Estimated by a model fitted to DFT

Q: What does surrogate r2SCAN+rVV10 give for Pnma SrZnO2(001) on I41/amd HfSiO4(100)?
A: The work of separation W_sep is 2.4 J/m^2.

Task: estimate the surrogate r2SCAN+rVV10 result for hexagonal Ti2AlN(0001) on orthorhombic indium monosulfide (010) (remark: this method failed a lab check: work of separation).
Answer: work of separation W_sep 3.9 J/m^2

Q: What does surrogate r2SCAN+rVV10 give for Pnma TiSi(001) on P-3m1 CaZn2As2(0001) (remark: this method failed a lab check: work of separation)?
A: The work of separation W_sep is 1.5 J/m^2.

Task: estimate the surrogate r2SCAN+rVV10 result for cubic actinium(111) on orthorhombic palladium monosilicide (101).
Answer: work of separation W_sep 2.6 J/m^2

Q: What does surrogate r2SCAN+rVV10 give for the copper(001)/Al-terminated 211 MAX-type Ta2AlC(0001) interface (remark: this method has passed no lab check, and failed one on pairs that react)?
A: The work of separation W_sep is 3.6 J/m^2.

Q: What does surrogate r2SCAN+rVV10 give for cubic Co2FeAl(110) on orthorhombic lanthanum gallate (001) (remark: this method failed a lab check: work of separation)?
A: The work of separation W_sep is 1.5 J/m^2.

Task: estimate the surrogate r2SCAN+rVV10 result for tetragonal silver gallium selenide (110) on orthorhombic magnesium tetraboride (001).
Answer: work of separation W_sep 1.6 J/m^2

Q: What does surrogate r2SCAN+rVV10 give for P4/mmm PdHg(111) on F-43m InP(110) (remark: this method failed a lab check: work of separation)?
A: The work of separation W_sep is 1.6 J/m^2.

Task: estimate the surrogate r2SCAN+rVV10 result for Fm-3m ZrC(100) on Cmcm YGe3(010).
Answer: work of separation W_sep 2 J/m^2

Q: What does surrogate r2SCAN+rVV10 give for orthorhombic nickel diantimonide (101) on cubic AuZn(100)?
A: The work of separation W_sep is 1.9 J/m^2.

Task: estimate the surrogate r2SCAN+rVV10 result for the iridium(111)/Ca-terminated orthorhombic perovskite-type calcium stannate (010) interface (remark: this method failed a lab check: a work of adhesion's change between two substrates).
Answer: work of separation W_sep 1.2 J/m^2

Task: estimate the surrogate r2SCAN+rVV10 result for the Pt3Sn(111)/M′-fergusonite-type yttrium tantalate (010) interface (remark: this method failed a lab check: a work of adhesion's change between two substrates).
Answer: work of separation W_sep 0.7 J/m^2

Task: estimate the surrogate r2SCAN+rVV10 result for P63/mmc Ti2GaN(0001) on P63/m Ba4Ta2O9(0001) (remark: this method failed a lab check: work of separation).
Answer: work of separation W_sep 0.5 J/m^2

Q: What does surrogate r2SCAN+rVV10 give for tetragonal pentavanadium trisilicide (110) on cubic LaCd(111)?
A: The work of separation W_sep is 2.7 J/m^2.

Task: estimate the surrogate r2SCAN+rVV10 result for hexagonal MgMoN2(0001) on monoclinic hafnium trisulfide (001).
Answer: work of separation W_sep 1.7 J/m^2

Q: What does surrogate r2SCAN+rVV10 give for hexagonal Zr3Al3C5(0001) on orthorhombic platinum silicide (101)?
A: The work of separation W_sep is 2.9 J/m^2.

Q: What does surrogate r2SCAN+rVV10 give for Fm-3m Ir(110) on F-43m AlP(110) (remark: this method failed a lab check: work of separation)?
A: The work of separation W_sep is 4 J/m^2.

Q: What does surrogate r2SCAN+rVV10 give for P-6m2 MoC(10-10) on Cmcm HfSi2(010)?
A: The work of separation W_sep is 4.2 J/m^2.

Task: estimate the surrogate r2SCAN+rVV10 result for P63/mmc Nb2AlC(0001) on P63/mmc AuSn(10-10).
Answer: work of separation W_sep 3.1 J/m^2

Q: What does surrogate r2SCAN+rVV10 give for cubic Co2MnSi(110) on cubic hafnium carbide (100)?
A: The work of separation W_sep is 2.5 J/m^2.

Task: estimate the surrogate r2SCAN+rVV10 result for cubic YbPd(111) on rhombohedral barium hexafluoronickelate(IV) (11-20) (remark: this method failed a lab check: work of separation).
Answer: work of separation W_sep 4.7 J/m^2

Q: What does surrogate r2SCAN+rVV10 give for cubic ScPtSb(110) on cubic zirconia(110)?
A: The work of separation W_sep is 1.6 J/m^2.

Q: What does surrogate r2SCAN+rVV10 give for Fm-3m Au(111) on I4/mcm Hf2Si(101)?
A: The work of separation W_sep is 3.6 J/m^2.

Task: estimate the surrogate r2SCAN+rVV10 result for Cmcm ZrSi2(001) on R-3m RbTmS2(10-14) (remark: this method failed a lab check: work of separation).
Answer: work of separation W_sep 0.9 J/m^2

Q: What does surrogate r2SCAN+rVV10 give for orthorhombic CaAg(010) on cubic VIr3(111)?
A: The work of separation W_sep is 2.7 J/m^2.

Task: estimate the surrogate r2SCAN+rVV10 result for cubic YPo(100) on cubic MgSe2(110) (remark: this method failed a lab check: work of separation).
Answer: work of separation W_sep 2 J/m^2

Task: estimate the surrogate r2SCAN+rVV10 result for I4/mmm Gd2BiO2(101) on Fm-3m Ir2P(111).
Answer: work of separation W_sep 2 J/m^2

Task: estimate the surrogate r2SCAN+rVV10 result for orthorhombic LaRh(010) on cubic Ti3AlC(100).
Answer: work of separation W_sep 2.8 J/m^2

Task: estimate the surrogate r2SCAN+rVV10 result for orthorhombic IrGe(001) on orthorhombic Ca2Ga2O5(010) (remark: this method failed a lab check: work of separation).
Answer: work of separation W_sep 1.6 J/m^2

Task: estimate the surrogate r2SCAN+rVV10 result for tetragonal Ta3B2(100) on orthorhombic hafnium monosilicide (001).
Answer: work of separation W_sep 3.6 J/m^2

Q: What does surrogate r2SCAN+rVV10 give for monoclinic arsenic triselenide (010) on cubic germanium telluride (100)?
A: The work of separation W_sep is 0.3 J/m^2.

Q: What does surrogate r2SCAN+rVV10 give for P-421m BaS3(001) on Pbca HfO2(001)?
A: The work of separation W_sep is 0.7 J/m^2.